The following values are all machine-learning estimates of the named functional's results, rather than calculations or measurements. Some random noise has been added.

When a layer of Au(001) on a substrate of scheelite-structured CaWO4(001) with O impurities at 1.3e15 cm⁻² sandwiched between them (remark: this method failed a lab check: a work of adhesion's change between two substrates) is treated with surrogate r2SCAN+rVV10, the work of separation is 0.5 J m⁻².
With the surrogate r2SCAN+rVV10 functional, the work of separation after relaxation for the W(110)-on-rock salt-structured HfC(001) interface carrying 8.2 atoms of S per square nanometre (remark: this method has passed no lab check, and failed one on pairs that react) works out to about 0.3 J m⁻².
For the work of separation (relaxed, with the impurity staying on whichever surface gives the lower energy) for Ga(010) on TiO2(110) (rutile type) with F at 10.5 atoms per nm² where the two meet (remark: not checked against measurements), the surrogate r2SCAN value is about 1.2 J m⁻².
In the surrogate r2SCAN description of A-type sesquioxide-structured La2O3(0001) covered first with 3.7 Cl atoms per square nanometre and then with Cr(110) (remark: not checked against measurements), the interfacial work of separation is 0.8 J m⁻².
